Throughout this document, values are a machine-learned model's estimates of what the named functional would produce, not calculations or measurements. Some random noise has been added.

For the Na_i defect at the interface of Si(001) with an overlayer of VRh (remark: an idealized interface), the solute segregation energy (energy with the dopant at its preferred interface site less that with it in the semiconductor) expected from ML-r2SCAN is -1.8 eV.
The entry for an interface holding a sheet density of 1.3e15 N atoms per cm² between W(110) and WSi2(110) (molybdenum disilicide structure) (remark: this method has passed no lab check, and failed one on pairs that react) records the ML-r2SCAN+rVV10 work of separation (relaxed separated slabs minus the joined interface, per unit area, with the impurity on its preferred side) as about 2.6 J/m2.
Turning to one In atom in place of a host Ge atom at the junction of CuSe2 and Ge(111) (remark: an idealized interface), the ML-r2SCAN segregation energy amounts to -0.85 eV.
Within ML-HSE06, the attachment energy (one extra neutral interstitial joining a neutral cluster, positive if bound) for a vacancy whose nearest neighbours include four Mg in silicon with an interstitial B atom attached comes to 4.38 eV.
What does ML-HSE06 give for the binding energy (drop in energy from two distant neutral defects to one neutral pair) of a pair of adjacent defects in SiGe, ordered as zinc blende (the real alloy is random) comprising a single N interstitial and Nb occupying one Ge site? 2.9 eV.
For one vanadium atom in place of a host Si atom next to the O monovacancy in Si2N2O (Cmc21), we find the ML-HSE06 neutral-state binding energy to be 1.4 eV.
Next is amorphous Lu2O3 on Ge(001) with an interstitial Li atom at the interface (remark: an idealized interface; a learned potential made the glass), where ML-r2SCAN puts the bulk-to-interface segregation energy at -1.9 eV.
Note on the C-on-O substitution paired with the As_O substitutional defect at nearest-neighbour distance in cuprite Cu2O: pairing energy (isolated neutral defects minus neutral pair, positive if bound) with ML-HSE06 is 0.2 eV.
Using ML-r2SCAN, we find that the segregation energy (negative when the best interface site is more stable than a site inside the semiconductor) for a single F interstitial at the plane of contact between amorphous SiO1.22N0.52 and Si(001) (remark: an idealized interface; a learned potential made the glass) is about -2.86 eV.
Method: ML-r2SCAN; property: interfacial segregation energy; structure: Al at an interstitial site at the interface of Si(001) with an overlayer of ZrAg (remark: an idealized interface); value: -2.91 eV.
Question: For the Au(001)/MgGa2O4(001) (spinel structure) interface after the addition of 0.88 ML of Zr (remark: this method failed a lab check: a work of adhesion's change between two substrates), what is the work of adhesion (energy per area to part the interface into relaxed surfaces, leaving the impurity where the energy is lower) in ML-r2SCAN+rVV10? Answer: 2.3 J/m².
In the ML-r2SCAN description of Ni(111) on rutile-type RuO2(100) with an amount of Cl equivalent to 1/3 ML where the two meet (remark: not checked against measurements), the relaxed work of adhesion is 0.06 J/m².
Modelling the nearest-neighbour pair of Hf at an interstitial site and Cl on the S sublattice in zinc-blende ZnS with ML-HSE06, one finds that the neutral-pair binding energy is 0.2 eV.
